According to ML-r²SCAN+rVV10 with HSE06 band edges, the monolayer PbI<sub>2</sub>/ZrSiSe interface (remark: this method failed a lab check) has an n-type Schottky barrier of 0.7 eV.